Machine-learning estimates for real and hypothetical materials

Y3Rh2AgIn3 [I-4m2] | ML-r²SCAN | bulk elastic modulus 91 GPa
PbLaPaO₂ (110) surface [I4mm, no. 107] | ML-GGA-PBEsol | E_surf 0.97 J/m^2
GaAs₁₋ₓSbₓ (x = 0.5)–AlAs₁₋ₓSbₓ (x = 0.0625) heterointerface, pseudomorphic on In₀.₆₂₅Al₀.₃₇₅As(001) | ML-HSE06 with spin–orbit coupling (remark: this method failed a lab check) | valence-band offset (first layer minus the second layer) 0.69 eV
NaCl-type InTe(110) on a CrSi2-type TaGe₂(0001) substrate, fit 4 | ML-r²SCAN+rVV10 (remark: this method failed a lab check) | interfacial work of separation 1.41 J/m^2